These calculated values have been blurred a little, so none is exact.

We consider Na on Zn's site next to a vacancy of S in zinc-blende ZnS (F-43m), for which the approximate HSE06 hybrid DFT metastable charge-state transition level (0/−) under the CBM is 1.87 eV.
In approximate HSE06 hybrid DFT, the metastable charge-state transition level (0/−) under the CBM associated with C on O's site next to Si on Hf's site in HfZrO4 (Pc, an ordered alloy) is about 2.17 eV.
Entry for a Si substitutional on Y paired with a missing Y atom in bixbyite yttrium oxide: approximate HSE06 hybrid DFT metastable charge-state transition level (−/2−) under the CBM = about 4.2 eV.
Applied to N on O's site next to Nb on Sn's site in rutile SnO2 (P42/mnm), approximate HSE06 hybrid DFT gives the metastable charge-state transition level (4+/3+) under the CBM as 2.0 eV.
For reference, the approximate HSE06 hybrid DFT metastable charge-state transition level (2+/+) under the CBM for a Sn substitutional on In paired with a missing O atom in InGaZnO4 (IGZO) (#10, ordered alloy) is 0.5 eV.
Note that the approximate HSE06 hybrid DFT metastable charge-state transition level (0/−) under the CBM for In vacancy in bixbyite In2O3 (Ia-3) is 1.11 eV.
